Properties predicted by machine learning for real and hypothetical materials (not calculations)

YF₃ (101) (Pnma) with a TiTe₂ (0001) (P3̄m1) overlayer; ML-r2SCAN+rVV10 with HSE06 band edges (remark: this method failed a lab check); n-type barrier height 4.5 eV
Fm-3m Al(111) on I-42m Ag2ZnSnS4(001); ML-r2SCAN+rVV10 with HSE06 band edges (remark: this method failed a lab check); n-type barrier height 0.2 eV
TiP₂S₆ (100) (Fdd2) with a TiRu (100) (Pm3̄m) overlayer; ML-r2SCAN+rVV10 with HSE06 band edges (remark: this method failed a lab check); n-type barrier height 0.6 eV
Ba₂PCl (0001) (R3̄m) with a W (110) (Im3̄m) overlayer; ML-r2SCAN+rVV10 with HSE06 band edges (remark: this method failed a lab check); n-type barrier height 1.1 eV
La₂GeI₂ (0001) (R3̄m) with a WSi₂ (110) (I4/mmm) overlayer; ML-r2SCAN+rVV10 with HSE06 band edges (remark: this method failed a lab check); n-type barrier height -0.1 eV
AlGa₃N₄ (010) (Cm) [wurtzite (11-20)] with a Zr₅Ge₃ (101̄0) (P6₃/mcm) overlayer; ML-r2SCAN+rVV10 with HSE06 band edges (remark: this method failed a lab check); n-type barrier height 1.3 eV
Fm-3m NbC(100) on C2/c LuNbO4(110); ML-r2SCAN+rVV10 with HSE06 band edges (remark: this method failed a lab check); n-type barrier height 1.4 eV
Dy₂O₂Te (103) (I4/mmm) with a Nb₄O₅ (100) (P4₂/nmc) overlayer; ML-r2SCAN+rVV10 with HSE06 band edges (remark: this method failed a lab check; 4f levels left out); n-type barrier height 0.4 eV
ZnTe (110) (F4̄3m) with a Ho (101̄0) (P6₃/mmc) overlayer; ML-r2SCAN+rVV10 with HSE06 band edges (remark: this method failed a lab check; 4f levels left out); n-type barrier height 0.8 eV
K₂HgO₂ (001) (I4/mmm) with a Ti (101̄0) (P6₃/mmc) overlayer; ML-r2SCAN+rVV10 with HSE06 band edges (remark: this method failed a lab check); n-type barrier height 1.0 eV
RuAs₂ (010) (Pnnm) with a TaSi₂ (0001) (P6₄22) overlayer; ML-r2SCAN+rVV10 with HSE06 band edges (remark: this method failed a lab check); n-type barrier height 0.0 eV
P4/mmm TiAl(110) on F-43m InP(110); ML-r2SCAN+rVV10 with HSE06 band edges (remark: this method failed a lab check); n-type barrier height 0.3 eV
InAs (110) (F4̄3m) with a LiGa (111) (Fd3̄m) overlayer; ML-r2SCAN+rVV10 with HSE06 band edges (remark: this method failed a lab check); n-type barrier height -0.4 eV
BaS (100) (Fm3̄m) with a Zr₂InN (101̄0) (P6₃/mmc) overlayer; ML-r2SCAN+rVV10 with HSE06 band edges (remark: this method failed a lab check); n-type barrier height 0.3 eV
GeTe (112̄0) (R3m) with a Nb (100) (Im3̄m) overlayer; ML-r2SCAN+rVV10 with HSE06 band edges (remark: this method failed a lab check); n-type barrier height 0.6 eV
ZnSe₂O₅ (010) (Pbcn) with a MnAl (201) (P4/mmm) overlayer; ML-r2SCAN+rVV10 with HSE06 band edges (remark: this method failed a lab check); n-type barrier height 2.0 eV
LaAlO₃ (110) (Pm3̄m) with an YSi₂ (001) (I4₁/amd) overlayer; ML-r2SCAN+rVV10 with HSE06 band edges (remark: this method failed a lab check); n-type barrier height 0.8 eV
NaMgAs (001) (P4/nmm) with a CoPt (001) (P4/mmm) overlayer; ML-r2SCAN+rVV10 with HSE06 band edges (remark: this method failed a lab check); n-type barrier height 0.6 eV
GeSe (100) (Pnma) with a ScSi (111) (Cmcm) overlayer; ML-r2SCAN+rVV10 with HSE06 band edges (remark: this method failed a lab check); n-type barrier height 0.5 eV
InBr (010) (Cmcm) with a NbPd₃ (112) (I4/mmm) overlayer; ML-r2SCAN+rVV10 with HSE06 band edges (remark: this method failed a lab check); n-type barrier height 0.5 eV
BaCl₂ (001) (Pnma) with a Zr (101̄0) (P6₃/mmc) overlayer; ML-r2SCAN+rVV10 with HSE06 band edges (remark: this method failed a lab check); n-type barrier height 1.3 eV
PbTiO₃ (100) (P4mm) with a Pd₂Si (101̄0) (P6̄2m) overlayer; ML-r2SCAN+rVV10 with HSE06 band edges (remark: this method failed a lab check); n-type barrier height 0.5 eV
ZnPtF₆ (011̄2) (R3̄) with a Cu (111) (Fm3̄m) overlayer; ML-r2SCAN+rVV10 with HSE06 band edges (remark: this method failed a lab check); n-type barrier height 1.0 eV
SiO₂ (101) (P4₁2₁2) with an Al (110) (Fm3̄m) overlayer; ML-r2SCAN+rVV10 with HSE06 band edges (remark: this method failed a lab check); n-type barrier height 2.6 eV
PtO₂ (110) (Pnnm) with an Ir (100) (Fm3̄m) overlayer; ML-r2SCAN+rVV10 with HSE06 band edges (remark: this method failed a lab check); n-type barrier height 0.9 eV
Ag₂BaSnSe₄ (010) (I222) with a TaSi₂ (0001) (P6₄22) overlayer; ML-r2SCAN+rVV10 with HSE06 band edges (remark: this method failed a lab check); n-type barrier height 0.7 eV
BaSrTi₂O₆ (100) (I4mm) [perovskite (110)] with a LiZn (110) (Fd3̄m) overlayer; ML-r2SCAN+rVV10 with HSE06 band edges (remark: this method failed a lab check); n-type barrier height 0.1 eV
B₆P (011̄2) (R3̄m) with an YMg (110) (Pm3̄m) overlayer; ML-r2SCAN+rVV10 with HSE06 band edges (remark: this method failed a lab check); n-type barrier height 1.1 eV
GaPO₄ (101̄2) (P3₁21) with a TiN (100) (Fm3̄m) overlayer, coincidence cell 3; ML-r2SCAN+rVV10 with HSE06 band edges (remark: this method failed a lab check); n-type barrier height 2.2 eV
Nd₂O₃ (011̄1) (P3̄m1) with a Ca (111) (Fm3̄m) overlayer; ML-r2SCAN+rVV10 with HSE06 band edges (remark: this method failed a lab check; 4f levels left out); n-type barrier height 0.8 eV
Cu₂ZnGeSe₄ (001) (I4̄2m) with a TiTc (100) (Pm3̄m) overlayer; ML-r2SCAN+rVV10 with HSE06 band edges (remark: this method failed a lab check); n-type barrier height 0.3 eV
I4/mmm TiAl3(001) on P42/nmc HfO2(001); ML-r2SCAN+rVV10 with HSE06 band edges (remark: this method failed a lab check); n-type barrier height 1.4 eV